Estimated by a model fitted to DFT

ML-r2SCAN+rVV10 predicts that hexagonal Ta2GaC (0001) on orthorhombic Sr2Ge (100) (remark: this method failed a lab check: work of separation) has a work of separation W_sep of 1.42 J/m^2.

ML-r2SCAN+rVV10 gives P63/mmc C(0001) on Pm-3m MgAu(100) a work of separation W_sep of 0.81 J/m^2.

ML-r2SCAN+rVV10 gives orthorhombic FeAl3Si2 (110) on orthorhombic Sr2Si (010) (remark: this method failed a lab check: work of separation) a work of separation W_sep of 1.73 J/m^2.

ML-r2SCAN+rVV10 gives orthorhombic Ta3S2 (010) on cubic HfPdSn (110) (remark: this method failed a lab check: work of separation) a work of separation W_sep of 1.25 J/m^2.